# Learned estimates of DFT results for possibly hypothetical materials (not first-principles results)

* Ba2Cu2Te2S [C2/m]: ML-HSE06 predicted bandgap 1.6 eV